Values estimated by a neural network for known or invented materials.

Calculations on Ag₃Sn (100)/Mo₅Si₃ (101) with ML-r2SCAN+rVV10 (remark: this method failed a lab check) yield a work of separation of 2.60 J/m².

With ML-r2SCAN meta-GGA, we obtain for hexagonal As₃LiSr₂Zn₂ (No. 194) an electronic permittivity by r2SCAN of 9.6.